Machine-learning estimates for known or invented materials:

| crystal | space group | case | method | remark | result |
|---|---|---|---|---|---|
| Cs2Ta2Sb4Mo | #157 | - | ML-r²SCAN | - | modulus of rigidity (G) 20.7 GPa |
| I4/mmm SnF4(001) on P-3m1 SrMg2N2(0001) | - | - | ML-r2SCAN+rVV10 with HSE06 band edges | - | valence band offset Ev(film) − Ev(substrate) -4.90 eV |
| AgPO3 (silver metaphosphate) | #148 | - | ML-r²SCAN | without LO-TO splitting | highest optical phonon frequency at Γ 1055 cm^-1 |
| Pnma titanium monosilicide (001)/R-3 chromium germanium telluride (0001) Schottky contact | - | - | ML-r2SCAN+rVV10 with HSE06 band edges | this method failed a lab check | φBn 0.20 eV |
| RbBiH4 | #62 | - | ML-r²SCAN | - | high-frequency dielectric constant ε∞ (r2SCAN) 3.34 |
| NbMoBe4 | #164 | - | ML-r²SCAN | - | predicted VBM–CBM gap 0.00 eV |
| Nd2Ti2O7 | Fd-3m | Ti and Nd on each other's sites, charge: 0 | ML-r²SCAN | - | formation energy of a pair of neighbouring anti-site defects 2.40 eV |
| GeNbO3F | P21/c | - | ML-r2SCAN+rVV10 | - | electron effective mass m* 2.09 m0 |
| Ca2Mn4Sb3O2 | P-43m | - | ML-r2SCAN+rVV10 | - | predicted VBM–CBM gap 0.06 eV |
| K-doped Rh at 500 K | - | - | ML-r²SCAN | - | grain-boundary segregation free energy ΔG_seg -1.75 eV |
| melt-quenched amorphous Y0.54W0.46 | - | - | ML-r²SCAN | a learned potential made the glass | ΔEf 0.39 eV/atom |
| amorphous Sn34Ti31Ba25Ga10 oxide | - | - | ML-r2SCAN+rVV10 | a learned potential made the glass | Young's modulus (Y) 83 GPa |
| Fr4RbRu5 | #87 | - | ML-r²SCAN | - | ΔHf 0.26 eV/atom |
| AgSc2SbTe2 | #119 | - | ML-r2SCAN+rVV10 | - | hole effective mass 0.36 m0 |
| Zn2CdO3 | #36 | neutral oxygen vacancy (VO), O-rich | ML-r²SCAN | - | formation energy 3.14 eV |
| Be3Ta on a-ZrO2 | - | - | ML-r²SCAN | a learned potential made the glass | rigid work of separation 3.48 J m⁻² |
| Ba3Al3TaSi2O14 | #150 | Ba(i) diffusion, ion charge: 2, path: the easiest | ML-HSE06 on a learned potential's paths | - | migration barrier 0.90 eV |
| K2CaV2O7 | #2 | (010)-oriented surface, from the bulk band edges | ML-r²SCAN | - | ionization potential 5.85 eV |
| As2P4O15 | #215 | - | ML-HSE06 | - | predicted VBM–CBM gap 4.35 eV |
| In3FeO6 | R-3 | - | ML-r2SCAN+rVV10, without spin-orbit coupling, averaged at 300 K, over all directions | - | average hole effective mass 6.1 m0 |
| GaP3O9 (gallium metaphosphate) | #14 | (100)-oriented surface, from the bulk band edges | ML-HSE06 | - | ionization potential 9.58 eV |
| InSbO4 | I41md | - | ML-r2SCAN+U | without LO-TO splitting | highest optical phonon frequency at Γ 780 cm^-1 |
| amorphous SiO2–HfO2 dielectric stack incorporating a layer of Sc–In–O with cation fractions of 75% Sc and 25% In | - | - | ML-r²SCAN | a learned potential made the glass; this method failed a lab check; the HfO2 is largely crystalline | shift in threshold voltage -0.115 V |
| Hf4Ti8C9 | #7 | - | ML-r²SCAN | - | resistivity ρ at 300 K 31.8 μΩ-cm |
| SrMgCoH6 | #129 | (001)-oriented surface | an ML model of the study of adsorption in HSE06+D4 (starting from r2SCAN's structures) | - | OH adsorption energy (HSE06+D4) -0.74 eV |
| Be2Ge | #225 | lithium replacing beryllium (LiBe) | ML-r2SCAN with HSE06 band edges | further charges may be stable | trap level Et − Ev (0/−) 0.02 eV |
| Cu3Au(111)/scandium disilicate (110) stack | - | - | ML-r2SCAN+rVV10 with HSE06 band edges | - | φBn 2.09 eV |
| NbV2Te4 | #12 | - | ML-HSE06 | - | predicted VBM–CBM gap 0.00 eV |
| BaCS3 | #62 | Ba(i) diffusion, ion charge: 2, path: the easiest | ML-HSE06 on a learned potential's paths | - | migration barrier 0.59 eV |
| Nb (niobium metal) | - | single lanthanum impurity atom | ML-r²SCAN | - | dissolution energy from the elemental solute 2.02 eV |
| Cu3TiTa3O11 | #9 | - | ML-r2SCAN+U+rVV10 | - | modulus of rigidity (G) 60 GPa |
| Sr2SiF8 | C2/m | - | ML-r²SCAN | - | εs 6.29 |